F-43m BP (111)B on top of I-43d Bi<sub>4</sub>Si<sub>3</sub>O<sub>12</sub> (110); ML-r²SCAN+rVV10 with HSE06 band edges; valence offset (film less substrate): 2.40 eV
I4<sub>1</sub>md NbP (101)/I-42m Zr<sub>3</sub>GeO<sub>8</sub> (001); ML-r²SCAN+rVV10 with HSE06 band edges (remark: this method failed a lab check); electron barrier: 1.44 eV
orthorhombic Sr<sub>2</sub>OBr<sub>2</sub> [Ibam]; ML-hybrid DFT (HSE06); estimated band gap: 4.69 eV
Ca solute in Co at 800 K; ML-DFT (r2SCAN); free energy of segregation to grain boundaries: -1.47 eV